Compound  Symmetry  Method  Remark  Result
Cr2SbO6  P42/mnm  ML-r2SCAN+U  -  E(lowest non-FM order) − E(FM) 10 meV per magnetic atom
ScCaAl₂Sn  #107  ML-r2SCAN  -  elastic constant C44 34.8 GPa
ordered Ac₃AsSe₁.₅S₀.₅  #12  ML-r2SCAN+rVV10  -  reflectance trough wavelength 647 nm
YHf₂SnGe₂Pt₁₄  #139  ML-r2SCAN  -  cohesive energy of the solid 6.23 eV/atom
NiAl(110) bonded to NaCl(110) (rock salt type)  -  ML-r2SCAN+rVV10  this method failed a lab check  contact angle 143 degrees
Hf₂ZrTiFe  #123  ML-r2SCAN  -  resistivity × MFP along the best axis 10.5 ×10⁻¹⁶ Ω m²
Sr₂MnZn₂As₂O₂  #139  ML-r2SCAN  -  Poisson ratio 0.248
BaHgMg₃  #119  ML-r2SCAN  probably metallic, and in good metals electrons carry most of the heat  minimum lattice thermal conductivity κ_min 0.377 W m-1 K-1
Ni₂SiO₄ (nickel orthosilicate)  #74  ML-r2SCAN+U  -  highest spin moment in any atom-centred sphere 1.71 μ_B
B₆Al  #166  ML-r2SCAN  -  polaronic binding energy of a conduction electron 15 meV
IrSi₃As₂  #1  ML-r2SCAN shifted to the HSE06 gap  -  birefringence at 589 nm 0.64
ordered GdBi₂I₀.₅Cl₀.₅O₄  #123  ML-r2SCAN  -  phonon free energy at 50 K 44.7 meV/atom
Hf3Si20B6  Fm-3m  ML-r2SCAN  -  root-mean-square Fermi velocity 4.26 ×10⁵ m/s
CoPd3Zn4  P4/mmm  ML-r2SCAN  -  AU 2.72
Li₆Ba₈Zn₂NF₂₃  #139  ML-r2SCAN + spin-orbit coupling  -  spin-splitting parameter α of the valence band 0.0000 eV Å
Cu₃Ga₄Al₃  #229  ML-r2SCAN  -  absorptive part ε2 of the interband dielectric function averaged from 800 to 2500 nm 69.5
ScWMoB₆  #156  ML-r2SCAN  -  magnitude of the spin polarisation of the Fermi-level density of states 3.1 %
C₁₆H₂₀Ag₂O₆  #2  ML-r2SCAN  -  r2SCAN band gap without spin-orbit coupling 3.29 eV
CsYbCl3  Pnma  ML-HSE06  -  refractive index n 1.67
Zr₂MnGa  #123  ML-r2SCAN  -  electronic density of states at the Fermi level N(EF) 0.491 per eV per atom
Tl₂AgBiBr₆  #14  ML-r2SCAN+rVV10  -  electron effective mass along [001] 0.54 mₑ
MoSCl  #216  ML-r2SCANh  -  magnetic polarization J 0.015 T
La₅Al₂Bi  #140  ML-r2SCAN  -  bulk modulus 41 GPa
GeIBr  #62  ML-HSE06  -  normal-incidence reflectance below the band gap 0.184